Rough figures, taken from calculations and perturbed at random

When Sr on the Hf site adjacent to W on the Hf site in monoclinic hafnia [No. 14] is calculated with approximate HSE06 hybrid DFT, the triple acceptor level (2-/3-) above E<sub>v</sub> is 5.8 eV.